Surrogate-model predictions

Within ML-estimated HSE06, a nearest-neighbor pair of phosphorus substituting for hafnium and nitrogen in place of one oxygen atom in monoclinic HfO2 (P21/c) (remark: shallow levels aren't counted) is found to have a distance of the +4/+3 level below the conduction band of 4.01 eV.